Estimates for ideal, clean interfaces

When Fm-3m Ir2P(110) covered by Fm-3m Pd(111) is calculated with ML-predicted r2SCAN+rVV10, the work of separation is 3.7 J/m².

We ran ML-predicted r2SCAN+rVV10 on F-43m CdS(110) covered by Fddd Sc2S3(001) and found that its work of separation is 0.61 J/m².